Task: estimate the ML-r2SCAN+rVV10 result for black arsenic.
Answer: mean linear thermal expansion at 300 K 10 ppm/K

Q: What does ML-r2SCAN, quasi-harmonic to first order give for Sr2Ca3Ag15Pd5 (space group Fmm2)?
A: The mean linear thermal expansion at 300 K by r2SCAN is 17 10⁻⁶/K.